Rough figures, taken from calculations and perturbed at random

{"formula": "B1 magnesium oxide", "case": "nitrogen–nitrogen defect pair (NO–NO)", "xc": "approximate HSE06", "transition level above valence band (+3/+2) [eV]": 1.54}
{"formula": "monoclinic zirconium dioxide", "sg": "#14", "case": "diffusion of interstitial antimony, q=+5", "xc": "approximate r2SCAN", "remark": "r2SCAN's barrier changed by -0.31 eV from the smaller supercell to the larger, so it may not be converged in the cell's size", "migration barrier (along [1 0 1]) [eV]": 1.58}
{"formula": "BN", "sg": "F-43m", "case": "S on N's site next to S on N's site", "xc": "approximate HSE06", "transition level above valence band (+2/0) [eV]": 5.44}
{"formula": "sapphire (aluminum oxide)", "case": "germanium–lanthanum defect pair (GeAl–LaAl)", "xc": "approximate HSE06", "remark": "some electrons of Ge_Al–La_Al(-3) may be the host's own; some electrons of Ge_Al(-3) may be the host's own", "binding energy (positive if they attract) (Ge_Al(-3) + La_Al(0) → Ge_Al–La_Al(-3)) [eV]": 0.7}